Surrogate-model predictions

TiZn2 in contact with ZnO(0001) | ML-r²SCAN with HSE06 band edges (remark: this method failed a lab check) | electron barrier -0.95 eV
Pt2Sn3 in contact with diamond(100) | ML-r²SCAN | interface energy 4.48 J/m²
AuMnNiF6 [C2/c] | ML-HSE | electronic permittivity 2.92
a-W-Zr-O (cation ratio W:Zr = 74:26) | ML-r²SCAN+rVV10 (remark: a learned potential made the glass) | Young's modulus 45.2 GPa
(101) ordered SiTe0.5Se0.5 surface [Pm] | an ML model of the study of adsorption in HSE06 (starting from r²SCAN's structures) | adsorption energy of CO by HSE06 -0.43 eV
Rb2Li4BiSb [Pmm2], lithium monovacancy | ML-r²SCAN+rVV10 with HSE06 band edges (remark: further charges may be stable) | transition level above valence band (0/-1) 0.13 eV
Mn5Pt5Ga2 [Amm2] | ML-r²SCAN | estimated band gap 0.00 eV
Ag(001)/BaWO4(001) interface | ML-r²SCAN+rVV10 with HSE06 band edges | electron barrier 1.94 eV
Mn2Co3Ir [R-3m] | ML-r²SCAN | formation energy -0.11 eV/atom
KNaPtTe [Pmmn] | ML-r²SCAN | shear modulus 12.0 GPa
(10-11) RbNdTe2 surface [R-3m], from the bulk band edges | ML-HSE (remark: 4f levels left out) | ionization potential 4.48 eV
Cs2Na2SnSi11As10P2 [Pm], Na and Cs on each other's sites, charge: 0 | ML-r²SCAN+rVV10 | energy to exchange two nearby atoms 0.55 eV
Ru(10-10) on a hexagonal CdSe(11-20) substrate | ML-r²SCAN+rVV10 with HSE06 band edges (remark: this method failed a lab check) | electron barrier -0.27 eV
SrTl(111) on a Mg2NF(001) substrate, fit 2 | ML-r²SCAN+rVV10 with HSE06 band edges (remark: this method failed a lab check) | electron barrier 1.55 eV
Na2Ti3O7 [P21/m] | ML-r²SCAN | hole mass 7.7 m_e
PbV2O6 [C2/m], interstitial Pb | ML-HSE (remark: further charges may be stable) | transition level above valence band (+1/0) 2.54 eV
C8H16Sr2O14 [Ccce] | ML-r²SCAN+rVV10 | hole mass 4.7 m_e
Y2Rh4In3 [Cmce], (041) surface | ML-r²SCAN | surface energy 1.35 J/m2
NaAlF4(010) with a HgCdTe2(112) [zincblende (110)] overlayer | ML-r²SCAN+rVV10 (remark: this method failed a lab check) | work of separation 0.19 J/m²
AlSb/In0.0625Al0.1875Ga0.75As0.25Sb0.75 (substrate: GaSb(001)) | ML-HSE06 with spin–orbit coupling (remark: this method failed a lab check) | hole barrier from the first layer into the second -0.30 eV
Ca3Zn2O5 [Immm] | ML-r²SCAN | electron effective mass 0.38 m_e
Y2Ir3Al5 [Ibam] | ML-r²SCAN | formation energy -0.94 eV/atom
Th3Pd7Cu2 [R-3m] | ML-r²SCAN | estimated band gap 0.00 eV
(010) thulium disilicate surface [P21/c] | ML-r²SCAN (remark: 4f levels left out) | ionization potential 7.06 eV